Surrogate-model predictions

compound & method & remark & separation work [J/m²] \\
\hline
barium oxide (100)/cubic cadmium sulfide (100) stack & ML-estimated r2SCAN+rVV10 & - & 0.78 \\
aluminum (110)/strontium metatantalate (100) stack & ML-estimated r2SCAN+rVV10 & this method failed a lab check: work of separation & 1.37 \\
Pt$_3$Si (11$\bar{1}$)/MgO$_2$H$_2$ (0001) stack & ML-estimated r2SCAN+rVV10 & this method failed a lab check: work of separation & 0.49 \\
Ni$_3$Ge (100)/lanthanum oxyselenide (0001) stack & ML-estimated r2SCAN+rVV10 & this method failed a lab check: work of separation & 1.75 \\
niobium gallium carbide (0001)/tetragonal yttrium disilicide (001) stack & ML-estimated r2SCAN+rVV10 & - & 4.22 \\
HfSiS (001)/sodium telluride (111) stack & ML-estimated r2SCAN+rVV10 & this method failed a lab check: work of separation & 0.25 \\
SrTl (110)/divanadium carbide (110) stack & ML-estimated r2SCAN+rVV10 & - & 2.34 \\
Nb$_5$Ge$_3$ (110)/LaMg$_3$ (110) stack & ML-estimated r2SCAN+rVV10 & - & 2.62 \\
HoHg (111)/titanium monoselenide (10$\bar{1}$0) stack & ML-estimated r2SCAN+rVV10 & - & 1.75 \\
cubic zinc sulfide (111)A/Cu$_2$HgSiS$_4$ (010) stack & ML-estimated r2SCAN+rVV10 & - & 0.55 \\
Fd-3m LuIr2(100) on R-3m NaInSe2(10-14) & ML-estimated r2SCAN+rVV10 & this method failed a lab check: work of separation & 1.51 \\
Fm-3m Au(110) on C2/m TiO(20-1) & ML-estimated r2SCAN+rVV10 & - & 2.62 \\